AlSb/AlxGa1−xSb (x = 0.375) heterojunction on a (001) In0.375Ga0.625Sb substrate
functional: ML-HSE06 + SOC
remark: this method failed a lab check
conduction band offset ΔE_c (positive if lower in AlSb): -0.29 eV

Si0.09375Ge0.90625/AlAs on GaAs0.875Sb0.125(001)
functional: ML-HSE06 + SOC
remark: this method failed a lab check
conduction band offset ΔE_c (positive if lower in Si0.09375Ge0.90625): 0.05 eV

CdSe0.0625Te0.9375/Hg0.4375Zn0.5625Te on Cd0.5Mg0.5Te(110)
functional: ML-HSE06 + SOC
remark: this method failed a lab check
conduction band offset ΔE_c (positive if lower in CdSe0.0625Te0.9375): -0.38 eV

GaAs1−xSbx (x = 0.875)/CdS heterojunction on a (110) GaAs substrate
functional: ML-HSE06 + SOC
remark: this method failed a lab check
conduction band offset ΔE_c (positive if lower in GaAs0.125Sb0.875): -0.41 eV

In0.1875Ga0.8125Sb/In0.25Al0.75As on GaSb(001)
functional: ML-HSE06 + SOC
remark: this method failed a lab check
conduction band offset ΔE_c (positive if lower in In0.1875Ga0.8125Sb): 0.06 eV

Cd0.375Mg0.625S0.125Te0.875/Cd0.5625Mg0.4375Se0.3125Te0.6875 on CdTe(001)
functional: ML-HSE06 + SOC
remark: this method failed a lab check
conduction band offset ΔE_c (positive if lower in Cd0.375Mg0.625S0.125Te0.875): -0.29 eV

GaAs1−xSbx (x = 0.5)/AlAs1−xSbx (x = 0.875) heterojunction on a (110) GaAs substrate
functional: ML-HSE06 + SOC
remark: this method failed a lab check
conduction band offset ΔE_c (positive if lower in GaAs0.5Sb0.5): -0.23 eV

CdSe0.1875Te0.8125/CdS0.1875Se0.3125Te0.5 on MgTe(001)
functional: ML-HSE06 + SOC
remark: this method failed a lab check
conduction band offset ΔE_c (positive if lower in CdSe0.1875Te0.8125): -0.19 eV

AlAs1−xPx (x = 0.625)/In0.5Ga0.5As0.1875P0.8125 heterojunction on a (001) GaAs substrate
functional: ML-HSE06 + SOC
remark: this method failed a lab check
conduction band offset ΔE_c (positive if lower in AlAs0.375P0.625): 0.23 eV

AlAs0.8125Sb0.1875/ZnSe on In0.375Ga0.625As(001)
functional: ML-HSE06 + SOC
remark: this method failed a lab check
conduction band offset ΔE_c (positive if lower in AlAs0.8125Sb0.1875): -0.24 eV

InAs1−xSbx (x = 0.1875)/InxAl1−xAs (x = 0.75) heterojunction on a (110) InP0.9375Sb0.0625 substrate
functional: ML-HSE06 + SOC
remark: this method failed a lab check
conduction band offset ΔE_c (positive if lower in InAs0.8125Sb0.1875): 0.25 eV

InP/In0.1875Al0.8125As0.375P0.3125Sb0.3125 heterojunction on a (001) In0.75Al0.25As substrate
functional: ML-HSE06 + SOC
remark: this method failed a lab check
conduction band offset ΔE_c (positive if lower in InP): 0.47 eV

Si0.625Ge0.3125Sn0.0625/Si1−xGex (x = 0.40625) heterojunction on a (001) Ge substrate
functional: ML-HSE06 + SOC
remark: this method failed a lab check
conduction band offset ΔE_c (positive if lower in Si0.625Ge0.3125Sn0.0625): -0.06 eV

In0.9375Al0.0625As0.75P0.25/InAs1−xSbx (x = 0.1875) heterojunction on a (001) InAs0.4375P0.5625 substrate
functional: ML-HSE06 + SOC
remark: this method failed a lab check
conduction band offset ΔE_c (positive if lower in In0.9375Al0.0625As0.75P0.25): -0.17 eV

In0.9375Al0.0625As0.875Sb0.125/GaSb on In0.277Al0.723As(110)
functional: ML-HSE06 + SOC
remark: this method failed a lab check
conduction band offset ΔE_c (positive if lower in In0.9375Al0.0625As0.875Sb0.125): 0.61 eV

Hg0.0625Mg0.9375Se0.625Te0.375/In0.0625Ga0.9375As0.3125Sb0.6875 heterojunction on a (001) In0.625Al0.375As substrate
functional: ML-HSE06 + SOC
remark: this method failed a lab check
conduction band offset ΔE_c (positive if lower in Hg0.0625Mg0.9375Se0.625Te0.375): -0.44 eV

In0.125Al0.5625Ga0.3125N/MgxZn1−xO (x = 0.3125) heterojunction on a (10−10) GaN substrate
functional: ML-HSE06 + SOC
remark: this method failed a lab check
conduction band offset ΔE_c (positive if lower in In0.125Al0.5625Ga0.3125N): -0.18 eV

InxGa1−xAs (x = 0.25)/In0.4375Al0.375Ga0.1875As heterojunction on a (110) InP substrate
functional: ML-HSE06 + SOC
remark: this method failed a lab check
conduction band offset ΔE_c (positive if lower in In0.25Ga0.75As): 0.39 eV

In0.125Al0.6875Ga0.1875N/Mg0.25Cd0.125Zn0.625O heterojunction on a (0001) GaN substrate
functional: ML-HSE06 + SOC
remark: this method failed a lab check
conduction band offset ΔE_c (positive if lower in In0.125Al0.6875Ga0.1875N): -0.77 eV

Al0.9375Ga0.0625P0.75Sb0.25/GaAs on GaAs(001)
functional: ML-HSE06 + SOC
remark: this method failed a lab check
conduction band offset ΔE_c (positive if lower in Al0.9375Ga0.0625P0.75Sb0.25): 0.12 eV

InxGa1−xAs (x = 0.75)/InxGa1−xSb (x = 0.1875) heterojunction on a (001) InP substrate
functional: ML-HSE06 + SOC
remark: this method failed a lab check
conduction band offset ΔE_c (positive if lower in In0.75Ga0.25As): 0.86 eV

Hg0.3125Cd0.3125Mg0.375Se/Cd0.375Mg0.625Te on GaSb(001)
functional: ML-HSE06 + SOC
remark: this method failed a lab check
conduction band offset ΔE_c (positive if lower in Hg0.3125Cd0.3125Mg0.375Se): 1.35 eV

Al0.875Ga0.125As0.875P0.125/Al0.6875Ga0.3125As0.5625P0.4375 heterojunction on a (001) GaAs substrate
functional: ML-HSE06 + SOC
remark: this method failed a lab check
conduction band offset ΔE_c (positive if lower in Al0.875Ga0.125As0.875P0.125): -0.06 eV

In0.8125Ga0.1875As0.5625P0.4375/Al0.5625Ga0.4375As0.375Sb0.625 on ZnTe(110)
functional: ML-HSE06 + SOC
remark: this method failed a lab check
conduction band offset ΔE_c (positive if lower in In0.8125Ga0.1875As0.5625P0.4375): 1.00 eV

AlAs1−xSbx (x = 0.0625)/Si0.46875Ge0.46875Sn0.0625 heterojunction on a (110) GaP0.875Sb0.125 substrate
functional: ML-HSE06 + SOC
remark: this method failed a lab check
conduction band offset ΔE_c (positive if lower in AlAs0.9375Sb0.0625): 0.08 eV

InxGa1−xAs (x = 0.375)/AlAs heterojunction on a (001) GaAs substrate
functional: ML-HSE06 + SOC
remark: this method failed a lab check
conduction band offset ΔE_c (positive if lower in In0.375Ga0.625As): 0.44 eV

GaAs1−xPx (x = 0.5625)/In0.125Al0.875As0.25P0.75 heterojunction on a (001) GaAs substrate
functional: ML-HSE06 + SOC
remark: this method failed a lab check
conduction band offset ΔE_c (positive if lower in GaAs0.4375P0.5625): -0.36 eV

AlxGa1−xN (x = 0.625)/In0.125Al0.8125Ga0.0625N heterojunction on a (0001) GaN substrate
functional: ML-HSE06 + SOC
remark: this method failed a lab check
conduction band offset ΔE_c (positive if lower in Al0.625Ga0.375N): -0.19 eV

ZnS1−xTex (x = 0.8125)/In0.3125Ga0.6875As0.4375P0.5625 heterojunction on a (001) GaAs substrate
functional: ML-HSE06 + SOC
remark: this method failed a lab check
conduction band offset ΔE_c (positive if lower in ZnS0.1875Te0.8125): -0.55 eV

Al0.0625Ga0.9375As0.5Sb0.5/InxAl1−xAs (x = 0.3125) heterojunction on a (001) GaAs substrate
functional: ML-HSE06 + SOC
remark: this method failed a lab check
conduction band offset ΔE_c (positive if lower in Al0.0625Ga0.9375As0.5Sb0.5): -0.03 eV

GaSb/In0.9375Al0.0625As on In0.125Al0.875Sb(001)
functional: ML-HSE06 + SOC
remark: this method failed a lab check
conduction band offset ΔE_c (positive if lower in GaSb): -0.71 eV

AlxGa1−xAs (x = 0.9375)/GaAs1−xPx (x = 0.375) heterojunction on a (001) MgS0.5Se0.5 substrate
functional: ML-HSE06 + SOC
remark: this method failed a lab check
conduction band offset ΔE_c (positive if lower in Al0.9375Ga0.0625As): -0.05 eV